Surrogate-model predictions

According to ML-r2SCAN+rVV10, hexagonal Nb3Se4(10-10) on top of orthorhombic ZrGeTe4(010) (remark: this method failed a lab check: work of separation) has a work per unit area to separate the interface into two free surfaces of 0.72 J/m².